{"compound": "CdSTe (6.25% Te)/InAsSb (12.5% Sb) interface grown on GaSb(001)", "method": "ML-HSE06 + SOC", "remark": "this method failed a lab check", "valence band step from the second layer to the first layer [eV]": -1.1}
{"compound": "In0.3125Al0.6875As0.625P0.375/indium arsenide interface grown on InP(110)", "method": "ML-HSE06 + SOC", "remark": "this method failed a lab check", "valence band step from the second layer to the first layer [eV]": -0.6}
{"compound": "In0.1875Al0.25Ga0.5625As/ZnMgS (37.5% Zn) interface grown on GaAs(110)", "method": "ML-HSE06 + SOC", "remark": "this method failed a lab check", "valence band step from the second layer to the first layer [eV]": 2.2}
{"compound": "GaAsP (31.25% P)/GaAsP (56.25% P) interface grown on GaAs(001)", "method": "ML-HSE06 + SOC", "remark": "this method failed a lab check", "valence band step from the second layer to the first layer [eV]": 0.1}
{"compound": "In0.5625Al0.25Ga0.1875As/InAsP (31.25% P) interface grown on InP(001)", "method": "ML-HSE06 + SOC", "remark": "this method failed a lab check", "valence band step from the second layer to the first layer [eV]": -0.1}
{"compound": "In0.1875Al0.0625Ga0.75N/gallium nitride interface grown on Al0.25Ga0.75N(10−10)", "method": "ML-HSE06 + SOC", "remark": "this method failed a lab check", "valence band step from the second layer to the first layer [eV]": 0.2}
{"compound": "InGaAs (25% In)/AlGaAs (93.75% Al) interface grown on GaAs(001)", "method": "ML-HSE06 + SOC", "remark": "this method failed a lab check", "valence band step from the second layer to the first layer [eV]": 0.6}
{"compound": "InGaAs (43.75% In)/InGaAs (50% In) interface grown on InAs(001)", "method": "ML-HSE06 + SOC", "remark": "this method failed a lab check", "valence band step from the second layer to the first layer [eV]": 0.0}
{"compound": "ZnS0.3125Se0.1875Te0.5/In0.625Ga0.375As0.5625P0.4375 interface grown on InAs0.625P0.375(110)", "method": "ML-HSE06 + SOC", "remark": "this method failed a lab check", "valence band step from the second layer to the first layer [eV]": -0.3}
{"compound": "indium phosphide/In0.0625Al0.5625Ga0.375As0.5Sb0.5 interface grown on InP(001)", "method": "ML-HSE06 + SOC", "remark": "this method failed a lab check", "valence band step from the second layer to the first layer [eV]": -0.6}
{"compound": "InGaSb (50% In)/InAlAs (12.5% In) interface grown on In0.625Al0.375As(001)", "method": "ML-HSE06 + SOC", "remark": "this method failed a lab check", "valence band step from the second layer to the first layer [eV]": 1.3}
{"compound": "germanium/Al0.3125Ga0.6875As0.3125P0.6875 interface grown on GaAs(110)", "method": "ML-HSE06 + SOC", "remark": "this method failed a lab check", "valence band step from the second layer to the first layer [eV]": 1.0}
{"compound": "In0.375Ga0.625As0.8125Sb0.1875/AlAs0.3125P0.1875Sb0.5 interface grown on GaSb(001)", "method": "ML-HSE06 + SOC", "remark": "this method failed a lab check", "valence band step from the second layer to the first layer [eV]": 0.3}
{"compound": "AlGaSb (87.5% Al)/aluminum antimonide interface grown on In0.5Al0.5Sb(001)", "method": "ML-HSE06 + SOC", "remark": "this method failed a lab check", "valence band step from the second layer to the first layer [eV]": 0.1}
{"compound": "InGaSb (12.5% In)/In0.0625Al0.9375As0.3125Sb0.6875 interface grown on AlAs0.4375Sb0.5625(110)", "method": "ML-HSE06 + SOC", "remark": "this method failed a lab check", "valence band step from the second layer to the first layer [eV]": 0.7}
{"compound": "InGaAs (25% In)/Al0.3125Ga0.6875As0.9375Sb0.0625 interface grown on GaAs(110)", "method": "ML-HSE06 + SOC", "remark": "this method failed a lab check", "valence band step from the second layer to the first layer [eV]": 0.2}
{"compound": "AlGaP (56.25% Al)/GaAsSb (87.5% Sb) interface grown on In0.4375Ga0.5625Sb(001)", "method": "ML-HSE06 + SOC", "remark": "this method failed a lab check", "valence band step from the second layer to the first layer [eV]": -0.6}
{"compound": "InAlN (12.5% In)/InGaN (18.75% In) interface grown on AlN(0001)", "method": "ML-HSE06 + SOC", "remark": "this method failed a lab check", "valence band step from the second layer to the first layer [eV]": -0.8}
{"compound": "In0.5625Al0.4375As0.3125P0.6875/In0.0625Al0.9375P on AlAs0.125P0.875(001)", "method": "ML-HSE06 + SOC", "remark": "this method failed a lab check", "valence band step from the second layer to the first layer [eV]": 0.7}
{"compound": "InAlAs (68.75% In)/InPSb (37.5% Sb) interface grown on InP(001)", "method": "ML-HSE06 + SOC", "remark": "this method failed a lab check", "valence band step from the second layer to the first layer [eV]": -0.5}
{"compound": "Si0.3125Ge0.65625Sn0.03125/SiGe (43.75% Ge) interface grown on GaAs(110)", "method": "ML-HSE06 + SOC", "remark": "this method failed a lab check", "valence band step from the second layer to the first layer [eV]": 0.2}
{"compound": "In0.0625Al0.375Ga0.5625As/GaPSb (68.75% Sb) interface grown on InP(001)", "method": "ML-HSE06 + SOC", "remark": "this method failed a lab check", "valence band step from the second layer to the first layer [eV]": -0.5}
{"compound": "AlGaP (62.5% Al)/In0.1875Al0.5Ga0.3125As interface grown on GaAs(001)", "method": "ML-HSE06 + SOC", "remark": "this method failed a lab check", "valence band step from the second layer to the first layer [eV]": -0.5}
{"compound": "Si/Si0.9375Ge0.0625 on Si0.75Ge0.25(001)", "method": "ML-HSE06 + SOC", "remark": "this method failed a lab check", "valence band step from the second layer to the first layer [eV]": 0.0}
{"compound": "Al0.4375Ga0.5625N/In0.125Al0.5625Ga0.3125N on AlN(10−10)", "method": "ML-HSE06 + SOC", "remark": "this method failed a lab check", "valence band step from the second layer to the first layer [eV]": -0.2}
{"compound": "HgCdS (43.75% Hg)/InGaP (31.25% In) interface grown on InP(001)", "method": "ML-HSE06 + SOC", "remark": "this method failed a lab check", "valence band step from the second layer to the first layer [eV]": -0.7}
{"compound": "CdS0.1875Te0.8125/Hg0.5625Mg0.4375Te on CdTe(001)", "method": "ML-HSE06 + SOC", "remark": "this method failed a lab check", "valence band step from the second layer to the first layer [eV]": -0.1}
{"compound": "InAlAs (50% In)/indium arsenide interface grown on In0.8125Ga0.1875P(001)", "method": "ML-HSE06 + SOC", "remark": "this method failed a lab check", "valence band step from the second layer to the first layer [eV]": -0.4}
{"compound": "In0.1875Al0.0625Ga0.75N/ZnO on GaN(0001)", "method": "ML-HSE06 + SOC", "remark": "this method failed a lab check", "valence band step from the second layer to the first layer [eV]": 0.1}
{"compound": "In0.125Al0.3125Ga0.5625P/In0.3125Ga0.6875As0.1875P0.8125 interface grown on GaAs(001)", "method": "ML-HSE06 + SOC", "remark": "this method failed a lab check", "valence band step from the second layer to the first layer [eV]": -0.2}
{"compound": "ZnTe/In0.1875Al0.8125As0.875P0.125 on InP(001)", "method": "ML-HSE06 + SOC", "remark": "this method failed a lab check", "valence band step from the second layer to the first layer [eV]": 0.4}
{"compound": "Al0.625Ga0.375As0.5625P0.4375/In0.625Al0.1875Ga0.1875P interface grown on InP(001)", "method": "ML-HSE06 + SOC", "remark": "this method failed a lab check", "valence band step from the second layer to the first layer [eV]": 0.2}